These calculated values have been blurred a little, so none is exact

compound; symmetry; system; method; remark; result
α-Al2O3; -; complex of Si on the Al site and a H atom at an interstitial site; approximate HSE06; -; 0/-1 level relative to the VBM 6.7 eV
BN; F-43m; C substituting for B and the V_B defect on neighbouring sites; approximate HSE06; -; binding energy (positive if they attract) (between neutral defects) 4.87 eV
HfSiO4; I41/amd; vacancy of Hf next to a vacancy of O; approximate HSE06; "v_Hf–v_O(-4) may not be converged; v_Hf(-4) may not be converged"; binding energy associated with v_Hf(-4) + v_O(0) → v_Hf–v_O(-4) 1.48 eV
monoclinic HfO2; -; Nb on Hf's site next to Sn on Hf's site; approximate HSE06; -; complex binding energy, Nb_Hf(-1) + Sn_Hf(-2) → Nb_Hf–Sn_Hf(-3) 0.47 eV
zinc-blende GaAs; -; single Se atom replacing As paired with Ga substituting for As at nearest-neighbour distance; approximate HSE06; -; binding energy (positive if they attract) (Fermi level at mid-gap) 0.72 eV
3C-SiC; F-43m; B_Si-C_Si complex; approximate HSE06; -; (0/-1) level measured from the valence band maximum 0.9 eV
α-quartz SiO2; -; Ga at a site normally held by Si paired with Ga at a site normally held by Si at nearest-neighbour distance; approximate HSE06; -; transition level above valence band (-1/-2) 3.44 eV
diamond (C); -; Al_C-C_i complex; approximate HSE06; "Al_C–C_i(+3) has rearranged away from the named sites; Al_C–C_i(+3) may not be converged"; binding energy (positive if they attract) (Al_C(+1) + C_i(+1) + h⁺ → Al_C–C_i(+3)) 4.93 eV
sinoite (Si2N2O); -; B on Si's site next to O on N's site; approximate HSE06; -; binding energy at E_F = the valence band's top 0.6 eV
monoclinic Ga2O3; -; C_O-Mg_Ga pair; approximate HSE06; -; -1/-2 ionization level above the VBM 3.76 eV
monoclinic ZrO2; -; nearest-neighbour configuration of Nb substituting for Zr and the Mg_Zr substitutional defect; approximate HSE06; -; binding energy (positive if they attract) (Mg_Zr(-2) + Nb_Zr(0) → Mg_Zr–Nb_Zr(-2)) 0.2 eV
bulk 2H-MoS2; -; nearest-neighbour configuration of Ti occupying one Mo site and an extra H atom between lattice sites; approximate HSE06; -; (0/-1) level measured from the valence band maximum -0.01 eV